Rough figures, taken from calculations and perturbed at random

1. beta-Ga2O3 (C2/m), nearest-neighbour pair of one Be atom in place of a host Ga atom and N substituting for O: approximate HSE06 binding energy of the -1 complex -0.49 eV
2. diamond, complex of the Ge-on-C substitution and substitutional Be on the C site at nearest-neighbour separation: approximate HSE06 complex binding energy with E_F at the valence band's top 3.31 eV
3. sinoite (Si2N2O), single F atom replacing O with the V_Si defect as its nearest neighbour: approximate HSE06 (remark: the host may rearrange around F_O–v_Si(0)) 0/-1 ionization level above the VBM 2.67 eV
4. Si, diffusing Mo interstitials in the 0 charge state, diamond-cubic: approximate r2SCAN (remark: At the highest saddle the closed shell isn't the lowest electronic state; If the spin changes on the way, to 2 unpaired electrons, the barrier in r2SCAN could be as low as 2.26 eV; If the spin changes on the way, to 2 unpaired electrons, the barrier in HSE06 could be as low as 2.20 eV; If the spin changes on the way, to 4 unpaired electrons, the barrier in r2SCAN in the smaller cell could be as low as 2.32 eV) activation energy for migration (in all three dimensions) 2.82 eV
5. baddeleyite-type HfO2, substitutional Ta on the Hf sublattice: approximate HSE06 energy of the +1/0 transition above the valence band top 4.21 eV
6. SiO2 (P3221), Zr interstitial in the +2 charge state, α-quartz, unpaired electrons: 2: approximate r2SCAN rate-limiting migration barrier (along [0 0 1]) 0.63 eV
7. HfZrO4 (Pc), complex of a Mg_Hf substitution and a missing oxygen atom, an ordered alloy: approximate HSE06 (remark: the host may rearrange around Mg_Hf(0)) binding energy (positive if they attract) (between neutral defects) 6.99 eV
8. GaN (P63mc), interstitial zinc diffusion, wurtzite, charge +2: approximate HSE06 migration energy (within the (0 0 1) plane) 1.02 eV
9. cubic Sc2O3, Al_Sc-Zr_Sc complex: approximate HSE06 binding energy (Fermi level at the conduction band's bottom) -0.14 eV
10. α-Al2O3, Fe_Al substitution: approximate HSE06 ε(+1/0) referenced to the valence band edge 0.89 eV
11. AlN, interstitial Fe atoms carrying total charge 0, wurtzite, unpaired electrons: 2: approximate r2SCAN (remark: 2 of the search's elastic bands or relaxations gave no result, which could hide a lower path) migration enthalpy (within the (0 0 1) plane) 0.76 eV
12. rutile GeO2 (P42/mnm), nearest-neighbor pair of an extra, interstitial H atom and Al in place of one Ge atom: approximate HSE06 binding energy for E_F pinned at the conduction band's bottom 0.82 eV
13. monoclinic ZrO2, Ca on the Zr sublattice in the first coordination shell of Hf substituting for Zr: approximate HSE06 (remark: the host may rearrange around Ca_Zr–Hf_Zr(0); the host may rearrange around Ca_Zr(0)) binding energy of the neutral pair 0.16 eV
14. zinc-blende GaAs, complex of nitrogen on the arsenic site and nitrogen on the arsenic site: approximate HSE06 (remark: at or just beyond a band edge in HSE06) transition level below conduction band (0/-2) 0.21 eV
15. W (Im-3m), Sn migration by the vacancy mechanism, bcc, on W's site, paired with a vacancy of W: approximate r2SCAN rate-limiting migration barrier (in all three dimensions) 2.42 eV
16. β-Si3N4 (P63/m), Mg on Si's site next to interstitial H: approximate HSE06 0/-1 charge-state transition energy above the VBM 0.65 eV